Wherever a method is named below, the value is a machine-learned estimate of what it would give, not a calculation or measurement. Some random noise has been added.

Applied to Ge (Fd-3m) with the Mo_i defect sitting right next to substitutional Ni on the Ge site, ML-predicted HSE06 gives the association energy (energy released on pairing, with all species neutral) as 2.37 eV.
The ML-predicted r2SCAN number for the bulk-to-interface transfer energy (dopant energy at the best interface site minus that in the semiconductor) of Zr at an interstitial site at the interface of amorphous Al0.6Ti0.4O1.7 on Si(001) (remark: an idealized interface; a learned potential made the glass) is -2.2 eV.
ML-predicted HSE06 | a single B adatom in the first coordination shell of one Pt atom adsorbed on the sheet in monolayer WSe2 | pair binding energy (neutral charge states, negative if unbound) | 1.18 eV
Checked the ML-predicted r2SCAN interfacial dopant segregation energy for substitutional Sb at the interface of V on Ge(001) (remark: an idealized interface) and got about -1.17 eV.
Modelling the first-neighbour pair formed by the Fe_Hf substitutional defect and the B_i defect in hafnon, HfSiO4 with ML-predicted HSE06, one finds that the neutral-state binding energy is about 7.86 eV.
Our ML-predicted HSE06 estimate of the pair binding energy (neutral charge states, negative if unbound) for one W atom in place of a host Hf atom directly beside a single Re atom replacing Hf in monoclinic HfO2 is -0.1 eV.
Using ML-predicted HSE06, we find that the neutral-pair binding energy for an interstitial Fe atom as a nearest neighbour of P on the B sublattice in zinc-blende BAs is about 1.1 eV.
Result for an overlayer of RuAl(110) on NiGe(011) (MnP structure) with 13.3 B atoms per square nanometre at the buried interface (remark: this method has passed no lab check, and failed one on pairs that react), ML-predicted r2SCAN+rVV10 level, interfacial work of separation (both surfaces relaxed, impurity retained by the one that binds it more strongly): 2.7 J/m2.
We consider In at a site normally held by Ge directly beside Hf on the Ge sublattice in SiGe, for which the ML-predicted HSE06 binding energy (energy released when two neutral defects form a neutral pair) is 0.3 eV.
Entry for a layer of Ag(111) on a substrate of rutile-type SnO2(100) with B at 11.9 atoms per nm² sandwiched between them (remark: this method failed a lab check: a work of adhesion's change between two substrates): ML-predicted r2SCAN+rVV10 relaxed separation energy per unit area = about 1.5 J/m2.
For an extra Pd atom between lattice sites at an interface site in the Ta/Si(110) stack (remark: an idealized interface), the ML-predicted r2SCAN segregation energy (dopant energy at the best interface site minus that inside the semiconductor) is -2.3 eV.
ML-predicted r2SCAN+rVV10 puts the work of adhesion (energy per area to part the interface into relaxed surfaces, leaving the impurity where the energy is lower) for Ti5Si3(10-10) (Mn5Si3 structure) covered first with 12.5 atoms/nm² of B and then with Ag(111) (remark: this method has passed no lab check, and failed one on pairs that react) at 2.15 J/m2.
Estimated binding energy (separated minus paired, all defects neutral) for Zr on the Si sublattice and the Sc-on-Ge substitution in adjacent positions in the SiGe, ordered as zinc blende (the real alloy is random) lattice (ML-predicted HSE06): 2.10 eV.
Property: separation energy per unit area (after relaxation, impurity kept on the side that minimizes the energy); system: the NiAl(110)/γ-LiAlO2-type LiAlO2(100) interface with 0.59 ML of Si (remark: not checked against measurements); ML-predicted r2SCAN value: 0.15 J/m2.
The ML-predicted HSE06 data give the pairwise binding energy for the B-on-Si substitution paired with a single Se atom replacing Si at nearest-neighbour distance in SiGe, ordered as zinc blende (the real alloy is random) (remark: all defects neutral) as 1.46 eV.
At the ML-predicted HSE06 level, the pair binding strength (energy by which the neutral pair lies below its separate neutral constituents) for the Au interstitial directly beside the B_i defect in GaSb (F-43m) is about 1.79 eV.
